Estimated by a model fitted to DFT

baddeleyite-type HfO$_{2}$, Cu in an interstitial position paired with Cu in an interstitial position | surrogate HSE06 | pairing energy for Fermi energy at the conduction band edge (isolated defects minus complex) 0.46 eV
zinc-blende SiC, Al substituting for C paired with Li in an interstitial position | ML-predicted HSE06 | pairing energy for Al$_{\mathrm{C}}^{-}$ + Li$_{\mathrm{i}}^{+}$ -> (Al$_{\mathrm{C}}$–Li$_{\mathrm{i}}$)$^{0}$ (isolated defects minus complex) 0.93 eV